Surrogate-model predictions

With estimated r²SCAN+rVV10, we obtain for P6/mmm YCu5(10-10) on Pm-3m PaIr3(100) an ideal work of separation (W_sep) of 4.35 J/m2.
Calculations on I4/m Nb5Se4(100) on P-6m2 TaN(10-10) with estimated r²SCAN+rVV10 yield an ideal work of separation (W_sep) of 0.38 J/m2.
Calculations on I41/amd Sn(100) on I41/amd ZrSiO4(100) with estimated r²SCAN+rVV10 (remark: this method failed a lab check: work of separation) yield an ideal work of separation (W_sep) of 0.65 J/m2.
Calculations on cobalt aluminide (110)/Zr-terminated zirconium tin carbide (0001) with estimated r²SCAN+rVV10 (remark: this method has passed no lab check, and failed one on pairs that react) yield a separation work of 4.22 J/m2.
Calculations on Pm-3m TiTc(110) on I4/m Ti5Te4(110) with estimated r²SCAN+rVV10 yield an ideal work of separation (W_sep) of 2.14 J/m2.
With estimated r²SCAN+rVV10, we obtain for lanthanum(001)/thorium dioxide (110) (remark: this method failed a lab check: a work of adhesion's change between two substrates) a separation work of 1.5 J/m2.
Calculations on a film of calcium(111) on nickel carbide (01-12) with estimated r²SCAN+rVV10 yield an ideal work of separation (W_sep) of 2.9 J/m2.
Calculations on P4/mmm SrNb4O6(001) on P4/mmm MnGa(001) with estimated r²SCAN+rVV10 yield an ideal work of separation (W_sep) of 1.69 J/m2.
Calculations on silver(111)/ditantalum silicide (101) with estimated r²SCAN+rVV10 (remark: this method has passed no lab check, and failed one on pairs that react) yield a separation work of 2.5 J/m2.
With estimated r²SCAN+rVV10, we obtain for P63/mmc WS2(0001) on R-3m LiCoO2(0001) an ideal work of separation (W_sep) of 0.47 J/m2.
Calculations on Fd-3m YIr2(111) on F-43m CdTe(100) with estimated r²SCAN+rVV10 (remark: this method failed a lab check: work of separation) yield an ideal work of separation (W_sep) of 2.12 J/m2.
Calculations on a film of iridium trifluoride (01-12) on chromia(01-12) with estimated r²SCAN+rVV10 yield an ideal work of separation (W_sep) of 1.88 J/m2.
Calculations on a film of Nb₂₁S₈(110) on gold(111) with estimated r²SCAN+rVV10 yield an ideal work of separation (W_sep) of 3.78 J/m2.
Calculations on a film of YGe₃(010) on lithium oxide (111) with estimated r²SCAN+rVV10 (remark: this method failed a lab check: work of separation) yield an ideal work of separation (W_sep) of 0.83 J/m2.
With estimated r²SCAN+rVV10, we obtain for a film of lutetium stannate (110) on niobium iron antimonide (110) an ideal work of separation (W_sep) of 1.55 J/m2.
With estimated r²SCAN+rVV10, we obtain for a film of YNi₂(110) on potassium telluride (111) (remark: this method failed a lab check: work of separation) an ideal work of separation (W_sep) of 0.71 J/m2.